These calculated values have been blurred a little, so none is exact.

Based on approximate DFT-HSE06, the E_CBM - E(-/0) for Cl on C's site next to Sc on Si's site in 4H-SiC (P63mc) is estimated at about 0.37 eV.
The table lists the approximate DFT-HSE06 E_CBM - E(+/2+) for Si_Al–N_O in alpha-aluminum(III) oxide (R3̄c, No. 167) as 7.5 eV.
We report the approximate DFT-HSE06 E_CBM - E(4-/-) for Y_Hf–Ta_Hf in hafnium zirconate (Pc, No. 7, compositionally ordered alloy) (remark: some electrons of Ta_Hf–Y_Hf(-4) may be the host's own) as about 0.21 eV.
Within approximate DFT-HSE06, the E_CBM - E(0/+) for O on S's site next to Re on W's site in 2H-WS2 (P63/mmc) comes to 0.71 eV.
For the E_CBM - E(+/3+) of a vacancy of O next to interstitial H in monoclinic ZrO2 (P21/c) (remark: the atom fills the vacancy), approximate DFT-HSE06 yields 2.45 eV.
At the approximate DFT-HSE06 level, the E_CBM - E(-/+) for Cl on O's site next to Ga on Al's site in α-Al2O3 (R-3c) is 1.85 eV.
Approximate DFT-HSE06 predicts the E_CBM - E(-/+) for Ga on Zn's site next to interstitial O in InGaZnO4 (P2/m, an ordered alloy) to be 0.8 eV.
At the approximate DFT-HSE06 level, the E_CBM - E(+/2+) for Zr_Al–Cl_O in alpha-aluminum(III) oxide is 3.0 eV.
Turning to N on C's site next to interstitial H in 4H-SiC (P63mc), the approximate DFT-HSE06 E_CBM - E(0/2+) amounts to 1.75 eV.
The approximate DFT-HSE06 data give the E_CBM - E(0/+) for a Cl_C center in 4H-carborundum as 1.0 eV.
For reference, the approximate DFT-HSE06 E_CBM - E(0/+) for V_O–F_O in monoclinic zirconium(IV) oxide is 0.9 eV.
For the E_CBM - E(0/2+) for Fᵢ–C_O in c-diindium trioxide (remark: C_O–F_i(+2) can rearrange into a lower defect; at or just beyond a band edge in HSE06), the approximate DFT-HSE06 value is 0.07 eV.
The value we adopt for the approximate DFT-HSE06 E_CBM - E(0/+) of Cᵢ–P_Si in 4H-carborundum (P6₃mc, No. 186) is 1.9 eV.
Note on Kᵢ–B_Si in alpha-quartz silicon(IV) oxide (P3₂21, No. 154): E_CBM - E(0/+) with approximate DFT-HSE06 is 6.9 eV.
